Properties predicted by machine learning for known or invented materials

We ran ML-DFT (r2SCAN) on CaZr₄N₆ (100) (C2/m, #12) and found that its ionization energy is 2.4 eV.
When Cu₂MgSnSeS₃ (Cm, #8) is calculated with ML-hybrid DFT (HSE06), the electronic contribution to the dielectric constant is 6.8.
When MnFe₂Ir (001) (I4/mmm, #139) is calculated with ML-RPBE, the N adsorption energy (RPBE) is -0.8 eV.
When a Re(0001) coating on HfSi(111) is calculated with ML-r2SCAN+rVV10 (remark: this method failed a lab check), the interface separation energy is 4.2 J m-2.
We ran ML-r2SCAN+rVV10 on a-HfLuOxNy (Hf:Lu = 57:43, O:N = 50:50) (remark: a learned potential made the glass) and found that its density is 9.9 g/cm^3.
When K2Eu(CO3)2 (R-3m) is calculated with ML-DFT (r2SCAN), the hole mass is 23 m₀.
When a vacant oxygen site (Va_O) in Sb₂Si₂O₇ (C2/m, #12) (at the allowed chemical potentials that minimize its formation energy) is calculated with ML-r2SCAN with HSE06 band edges (remark: further charges may be stable), the defect formation energy E^f for a mid-gap Fermi level is 1.7 eV.
When a Pd₃Ca gate on ZrO₂ is calculated with ML-DFT (r2SCAN) (remark: a learned potential made the glass), the unrelaxed Wad is 2.2 J m-2.